La₂FeAlO₆ (space group #14), neutral O vacancy, O-rich conditions by ML-r2SCAN+U → E_form 5.20 eV
Ba₃Er₆Sc₂Te₁₄Se (space group #70), neutral Te vacancy, Te-rich conditions by ML-DFT (r2SCAN) → E_form 3.52 eV
Cr₂WO₅ (space group #14), neutral O vacancy, O-rich conditions by ML-r2SCAN+rVV10 → E_form 5.36 eV
Mn₃Ni₄Ge (space group #229), neutral Ni vacancy, Ni-rich conditions by ML-DFT (r2SCAN) → E_form 1.03 eV
NbMo (space group #65), neutral Mo vacancy, Mo-rich conditions by ML-DFT (r2SCAN) → E_form 3.36 eV
Be₂(BO₃)Br (space group #167), neutral O vacancy, O-rich conditions by ML-DFT (r2SCAN) → E_form 7.05 eV
Cu₂HgScS₄ (space group #121), neutral Sc vacancy, Sc-rich conditions by ML-DFT (r2SCAN) → E_form 6.75 eV
K₂Nb₃SbO₁₁ (space group #2), neutral Nb vacancy, Nb-rich conditions by ML-DFT (r2SCAN) → E_form 13.98 eV
Li9Mg9S8O4 (space group P4/mmm), neutral S vacancy, S-rich by ML-DFT (r2SCAN) → E_form 4.91 eV
Y₄Sb₂O₉ (space group #14), neutral O vacancy, O-rich conditions by ML-DFT (r2SCAN) → E_form 4.35 eV
Ba₃In₃N₅ (space group #15), neutral N vacancy, N-rich conditions by ML-DFT (r2SCAN) → E_form 0.52 eV
CoHgRh₄S₈ (space group #216), neutral Co vacancy, Co-rich conditions by ML-DFT (r2SCAN) → E_form 1.72 eV
GdAlSe₃ (space group #40), neutral Se vacancy, Se-rich conditions by ML-r2SCAN+rVV10 → E_form 3.44 eV
LaMg₃Zr₃Si₂ (space group #139), neutral La vacancy, La-rich conditions by ML-DFT (r2SCAN) → E_form 3.26 eV
NaScSn (space group P4/nmm), neutral Sn vacancy, Sn-rich by ML-r2SCAN+rVV10 → E_form 2.90 eV
Ga2Rh3Se4 (space group P21/c), neutral Ga vacancy, Ga-rich by ML-DFT (r2SCAN) → E_form 2.40 eV
Gd₂Zn₄ThO₄S₅ (space group #119), neutral O vacancy, O-rich conditions by ML-DFT (r2SCAN) → E_form 6.97 eV
Cu₂InBS₄ (space group #82), neutral S vacancy, S-rich conditions by ML-DFT (r2SCAN) → E_form 2.21 eV
Sr3ZnTcO6 (space group R-3c), neutral O vacancy, O-rich by ML-DFT (r2SCAN) → E_form 4.99 eV
TmHF₄ (space group #14), neutral H vacancy, H-rich conditions by ML-r2SCAN+rVV10 → E_form 5.09 eV
CaLaMg2 (space group Fm-3m), neutral La vacancy, La-rich by ML-DFT (r2SCAN) → E_form 1.73 eV
Pr₁₂BiZn₃Al₅Se₂₇ (space group #1), neutral Se vacancy, Se-rich conditions by ML-DFT (r2SCAN) → E_form 3.14 eV
Ca3Ti2Se7 (space group Cmc21), neutral Ca vacancy, Ca-rich by ML-DFT (r2SCAN) → E_form 5.54 eV
Na₄Mg(SCN)₆ (space group #163), neutral N vacancy, N-rich conditions by ML-DFT (r2SCAN) → E_form 3.14 eV
RaRbOF (space group #129), neutral Rb vacancy, Rb-rich conditions by ML-DFT (r2SCAN) → E_form 2.47 eV
Ga₃Pd₃C₂ (space group #6), neutral Ga vacancy, Ga-rich conditions by ML-DFT (r2SCAN) → E_form 1.52 eV
RbPdVS4 (space group I4/mcm), neutral S vacancy, S-rich by ML-r2SCAN+rVV10 → E_form 1.99 eV
Sr₂LaTi₃O₉ (space group #65), neutral La vacancy, La-rich conditions by ML-r2SCAN+U → E_form 4.30 eV
Mn3AlCr6Si6C6 (space group Cmcm), neutral Cr vacancy, Cr-rich by ML-DFT (r2SCAN) → E_form 2.14 eV
CsLaSiSnS₅ (space group #148), neutral Cs vacancy, Cs-rich conditions by ML-r2SCAN+rVV10 → E_form 3.97 eV
CaVO(GaO₄) (space group #62), neutral O vacancy, O-rich conditions by ML-r2SCAN+U → E_form 3.90 eV
Ra₂CO₅ (space group #62), neutral C vacancy, C-rich conditions by ML-DFT (r2SCAN) → E_form 7.83 eV